Formula, Symmetry, Functional, Result
Hf4Pt3As8, P-4m2, ML-r2SCAN meta-GGA, enthalpy of formation -0.78 eV/atom
Li₂GeSe₃ (010) surface, Cc, ML-RPBE, hydrogen adsorption energy calculated with the RPBE functional 0.46 eV